# Learned estimates of DFT results for materials that may not exist (not calculations)

With ML-r2SCAN+rVV10, we obtain for SnTe2S6 (C2/m) (remark: without LO-TO splitting) a maximum zone-center phonon frequency (no LO-TO splitting) of 335 cm⁻¹.
Calculations on CaMgP2Se6 (R3) with ML-r2SCAN+rVV10 (remark: without LO-TO splitting) yield a maximum zone-center phonon frequency (no LO-TO splitting) of 466 cm⁻¹.
With ML-DFT (r2SCAN), we obtain for P4O3S6 (P21/m) (remark: without LO-TO splitting) a maximum zone-center phonon frequency (no LO-TO splitting) of 1076 cm⁻¹.
Calculations on MnIr3S8 (R-3m) with ML-r2SCAN+rVV10 (remark: without LO-TO splitting) yield a maximum zone-center phonon frequency (no LO-TO splitting) of 380 cm⁻¹.
Calculations on BaSrMnTe3 (Cmcm) with ML-r2SCAN+rVV10 (remark: without LO-TO splitting) yield a maximum zone-center phonon frequency (no LO-TO splitting) of 192 cm⁻¹.
Calculations on Br₃Mn (Pmmn, orthorhombic) with ML-r2SCAN+rVV10 (remark: without LO-TO splitting) yield a maximum zone-center phonon frequency (no LO-TO splitting) of 260 cm⁻¹.
With ML-DFT (r2SCAN), we obtain for Al₂O₆PtSr (R3̄, rhombohedral) (remark: without LO-TO splitting) a maximum zone-center phonon frequency (no LO-TO splitting) of 742 cm⁻¹.
Calculations on Br₂₄In₃Sr₄TlU₄ (Cm, monoclinic) with ML-r2SCAN+U (remark: without LO-TO splitting) yield a maximum zone-center phonon frequency (no LO-TO splitting) of 194 cm⁻¹.
Calculations on NbO₅V (Pbam, orthorhombic) with ML-DFT (r2SCAN) (remark: without LO-TO splitting) yield a maximum zone-center phonon frequency (no LO-TO splitting) of 1044 cm⁻¹.
With ML-DFT (r2SCAN), we obtain for Ag₄O₁₃Ru₄ (F4̄3m, cubic) (remark: without LO-TO splitting) a maximum zone-center phonon frequency (no LO-TO splitting) of 709 cm⁻¹.
With ML-DFT (r2SCAN), we obtain for C₇H₁₃CoN₆ (P3₁21, trigonal) (remark: without LO-TO splitting) a maximum zone-center phonon frequency (no LO-TO splitting) of 3314 cm⁻¹.
With ML-DFT (r2SCAN), we obtain for Si3C4 (Pna21) (remark: without LO-TO splitting) a maximum zone-center phonon frequency (no LO-TO splitting) of 1327 cm⁻¹.
Calculations on Ca5SnS6 (C2/m) with ML-r2SCAN+rVV10 (remark: without LO-TO splitting) yield a maximum zone-center phonon frequency (no LO-TO splitting) of 279 cm⁻¹.
With ML-r2SCAN+U, we obtain for La3NiAl2O9 (P-3m1) (remark: without LO-TO splitting) a maximum zone-center phonon frequency (no LO-TO splitting) of 767 cm⁻¹.
With ML-r2SCAN+rVV10, we obtain for La₃ScSe₈ (C2/c, monoclinic) (remark: without LO-TO splitting) a maximum zone-center phonon frequency (no LO-TO splitting) of 256 cm⁻¹.
With ML-DFT (r2SCAN), we obtain for BaP₄Rh₂ (Pmmm, orthorhombic) (remark: without LO-TO splitting) a maximum zone-center phonon frequency (no LO-TO splitting) of 455 cm⁻¹.